Neural-network predictions for known or invented materials (not calculations)

formula	symmetry	system	theory	result
Mg5Lu2O8	No. 139	-	ML-r²SCAN	effective mass of a hole (m*h) 1.8 mₑ
Li2HfI6	R-3	-	ML-r2SCAN+rVV10	effective mass of a hole (m*h) 1.1 mₑ
Cs4NbBiF12	C2/m	-	ML-r²SCAN	effective mass of a hole (m*h) 10 mₑ
Hg5H10I12Cl8	No. 109	-	ML-r2SCAN+rVV10	effective mass of a hole (m*h) 2.6 mₑ
MnY6Ge2S14	No. 143	-	ML-r²SCAN	effective mass of a hole (m*h) 8 mₑ
SrSeS2	No. 26	-	ML-r²SCAN	effective mass of a hole (m*h) 1.3 mₑ
NiAuC4N4	No. 63	-	ML-r2SCAN+rVV10	effective mass of a hole (m*h) 4 mₑ
Au2CuFrS2	No. 12	-	ML-r2SCAN+rVV10	effective mass of a hole (m*h) 0.6 mₑ
VCu8Ba15O24	No. 5	-	ML-r2SCAN+U	effective mass of a hole (m*h) 10 mₑ
C12H12Br2O4	No. 2	-	ML-r2SCAN+rVV10	effective mass of a hole (m*h) 5 mₑ
Sc(SeO4)(OH)	C2/c	-	ML-r²SCAN	effective mass of a hole (m*h) 4 mₑ
Mg15NiO16	P4/mmm	-	ML-r2SCAN+U	effective mass of a hole (m*h) 6 mₑ
Th2CeO6	No. 164	-	ML-r²SCAN	effective mass of a hole (m*h) 1.8 mₑ
Ba2NbN3	Cmce	-	ML-r²SCAN	effective mass of a hole (m*h) 2.1 mₑ
Au3InCr3S7	No. 160	-	ML-r²SCAN	effective mass of a hole (m*h) 1.4 mₑ
KPbInCl6	P312	-	ML-r2SCAN+rVV10	effective mass of a hole (m*h) 9 mₑ
CaRbPSe4	No. 11	-	ML-r²SCAN	effective mass of a hole (m*h) 1.1 mₑ
CuAlTeSe	P-1	carriers: holes	ML-HSE06 with spin-orbit coupling where it matters, averaged at 300 K, over all directions	⟨mh*⟩ (HSE06) 0.6 mₑ
Co2NiSiO4	No. 36	-	ML-r2SCAN+U	effective mass of a hole (m*h) 4 mₑ
PtCu2Y2Sr3O10	No. 12	-	ML-r²SCAN	effective mass of a hole (m*h) 6 mₑ
Rb8NdPu7C16O48	R-3	-	ML-r2SCAN+U	effective mass of a hole (m*h) 48 mₑ
Cr2YLiO8	No. 119	-	ML-r²SCAN	effective mass of a hole (m*h) 5 mₑ
Li3CoMnO5	C2/m	-	ML-r²SCAN	effective mass of a hole (m*h) 5 mₑ
Dy3(SeO3)4F	Ima2	-	ML-r²SCAN	effective mass of a hole (m*h) 4 mₑ